Approximate values: calculated results with some random noise added.

As for the chlorine interstitial at the interface between In₀.₅Ga₀.₅As and the InP(001) substrate (1.43×10¹⁴ atoms/cm²) (remark: a nearly equal site gives another shift), the band offset shift (In₀.₅Ga₀.₅As − InP) with approximate HSE06 hybrid DFT comes out at -0.09 eV.
Going by approximate r2SCAN+rVV10 with HSE06 band edges, the Φ_Bn for In(101) on MgF2(100) (rutile structure) should be 1.98 eV.
The free energy of solute segregation to grain boundaries that approximate r2SCAN meta-GGA assigns to silicon in ruthenium at 400 K is -0.78 eV.
[approximate r2SCAN meta-GGA] The energy to move the impurity from the Si₀.₂₅Ge₀.₇₅ interior to the germanium interior for P_Ge or P_Si at the Ge/Si₀.₂₅Ge₀.₇₅(001) heterointerface (1.59×10¹⁴ atoms/cm²) (remark: the alloy is an ordered stand-in) is 0.07 eV.
Approximate HSE06 hybrid DFT puts the binding energy of the complex (isolated defects minus complex) for V_Ge⁻⁴ + V_O⁺² ⇌ (V_Ge-V_O)⁻² for V_O–V_Ge in rutile germanium dioxide (P4₂/mnm, tetragonal) (remark: v_Ge–v_O can rearrange into a lower defect; v_Ge(-4) may not be converged; v_Ge can rearrange into a lower defect) at about 4.9 eV.
Based on approximate r2SCAN+rVV10, the W_sep for orthorhombic CaAg(010) on a t-HfO₂(100) substrate (remark: this method failed a lab check: work of separation) is estimated at 1.3 J/m^2.
Turning to MoTeSe on PtSeTe, the approximate r2SCAN+rVV10 with HSE06 band edges electron barrier from the bottom layer into the top layer amounts to -0.26 eV.
Property: (+1/-2) defect level above the top of the valence band; system: Lu on Hf's site next to N on O's site in monoclinic HfO2 (P21/c) (remark: the host may rearrange around Lu_Hf–N_O(+1)); approximate HSE06 hybrid DFT value: 1.9 eV.
In the case of As_Si–As_Si in zincblende SiGe (ordered mixed crystal) (remark: As_Si–As_Si can rearrange into a lower defect), the binding energy of the complex (isolated defects minus complex) for neutral defects from approximate HSE06 hybrid DFT is about -0.41 eV.
Here the migration barrier in all three dimensions for diffusion of interstitial O in zincblende gallium antimonide (q = 0) is given by approximate r2SCAN meta-GGA as about 1.42 eV.
For Hᵢ–Ge_La in A-lanthanum oxide (remark: some electrons of Ge_La–H_i(-3) may be the host's own; the host may rearrange around Ge_La–H_i(-3)), the approximate HSE06 hybrid DFT binding energy of the complex (isolated defects minus complex) for Ge_La⁻² + Hᵢ⁻¹ ⇌ (Ge_La-Hᵢ)⁻³ is about -0.19 eV.
Approximate HSE06 + SOC | the junction between Zn₀.₂₅Cd₀.₇₅S₀.₈₇₅Se₀.₁₂₅ and ZnSe, (001) orientation, at the in-plane lattice constant of ZnSe | electron barrier from the first layer into the second layer | 0.86 eV
Turning to B for Si in plane 3 (site 2, with 4 Si as neighbours) at a contact of amorphous Ti0.50Si0.50 on Si, sample 22, the approximate HSE06 (VASP, unrelaxed) change in n-type Schottky barrier height amounts to about 0.9 eV.
Approximate r2SCAN meta-GGA segregation energy from bulk Si₀.₇₅Ge₀.₂₅ for Al substituting for Ge or Si at the Si₀.₇₅Ge₀.₂₅/Si(001) heterointerface (0.84×10¹⁴ atoms/cm²) (remark: the alloy is an ordered stand-in): 0.1 eV.
Note on Oᵢ–Sn_Si in α-quartz silica (remark: the host may rearrange around Sn_Si–O_i(-1)): (-1/-2) defect level above the top of the valence band with approximate HSE06 hybrid DFT is 4.0 eV.
Property: electron barrier from the bottom layer into the top layer; system: 1L-WTeSe/1L-PtSTe; approximate r2SCAN+rVV10 with HSE06 band edges value: about -0.32 eV.
The approximate HSE06 (VASP, unrelaxed) change in n-type Schottky barrier height for P for Si in plane 3 (site 1, with 4 Si as neighbours) at a contact of amorphous Ti0.50Si0.50 on Si, wide sample 1 is -0.29 eV.
